monolayer BiOI on Sn(101) | ML-r²SCAN+rVV10 | unrelaxed work of separation: 0.3 J/m²